Machine-learning estimates for real and hypothetical materials (not first-principles results).

Task: estimate the ML-r2SCAN result for Mn₂Pt₆B (No. 123).
Answer: plasma frequency 4.37 eV

Q: What does ML-r2SCAN+rVV10 give for La₃BO₆ (No. 164)?
A: The shear modulus μ is 50 GPa.